Estimated by a model fitted to DFT

polar orthorhombic HfO2, substitutional Si on the Hf site as a nearest neighbour of substitutional S on the O site; ML-HSE06 (remark: shallow levels aren't counted); transition level above valence band (+6/+4) 1.01 eV
theta-Al2O3, Na_Al-Zn_Al complex; ML-HSE06 (remark: shallow levels aren't counted); -1/-2 ionization level above the VBM 1.76 eV
wurtzite ZnO, single C interstitial as a nearest neighbour of substitutional Si on the Zn site; ML-predicted HSE06 (remark: shallow levels aren't counted); +2/+1 thermodynamic level (from VBM) 2.46 eV
AlN, Se on the N site next to a vanadium interstitial defect; surrogate HSE06 hybrid DFT (remark: shallow levels aren't counted); transition level below conduction band (+4/+3) 4.39 eV
InGaZnO4 [P2/m], first-neighbour pair formed by Ge substituting for Zn and one Sc atom in place of a host Zn atom, an ordered alloy; ML-HSE06; binding energy associated with Ge_Zn(+2) + Sc_Zn(+1) → Ge_Zn–Sc_Zn(+3) -0.56 eV
Hf0.5Zr0.5O2 in hafnia's polar orthorhombic form, with Hf and Zr in alternate (001) planes, Li atom occupying a Hf site next to a F interstitial; estimated HSE06 (remark: shallow levels aren't counted); -1/-2 ionization level above the VBM 1.45 eV
low quartz (SiO2), 1NN complex of Nb on the Si sublattice with a vacancy on the O sublattice; ML-HSE06; binding energy (positive if they attract) (between neutral defects) 1.08 eV
BeO [P63mc], interstitial Sb atom in charge state +5, wurtzite; ML-estimated r2SCAN; migration barrier 4.11 eV
rutile TiO2 [P42/mnm], Mo on Ti's site next to interstitial Fe; ML-estimated HSE06 (remark: shallow levels aren't counted); +2/+1 charge-state transition energy above the VBM 2.77 eV
diamond cubic Si [Fd-3m], extra, interstitial C atom next to a Li interstitial; surrogate HSE06 (remark: shallow levels aren't counted); thermodynamic 0/-1 level above the valence band 1.05 eV
C [Fd-3m], complex of beryllium replacing a carbon atom and a beryllium atom occupying a carbon site; surrogate HSE06; binding energy, neutral complex from neutral partners 4.23 eV
monoclinic ZrO2 [P21/c], interstitial O atom next to one Sr atom in place of a host Zr atom; ML-HSE06 (remark: shallow levels aren't counted); transition level above valence band (-2/-4) 2.86 eV